Machine-learning estimates, not calculations

crystal	theory	remark	work of separation [J/m²]
P6/mmm ScB2(0001) on F-43m InSb(111)A	ML-estimated r²SCAN+rVV10	this method failed a lab check: work of separation	2.23
NiAl(111) covered by ZrW2(111)	ML-estimated r²SCAN+rVV10	-	4.68
CaTiO3(001) covered by Sr(001)	ML-estimated r²SCAN+rVV10	this method failed a lab check: a work of adhesion's change between two substrates	1.03
NbGe2(10-11) covered by TiAl3(112)	ML-estimated r²SCAN+rVV10	-	2.56